# Learned estimates of DFT results for possibly hypothetical materials

With ML-r2SCAN with HSE06 band edges, we obtain for an O_i center in PbV2(P2O7)2 in P-1 (in the growth limit that most favours this defect) (remark: further charges may be stable) a formation energy with Fermi level in mid gap of 2.46 eV.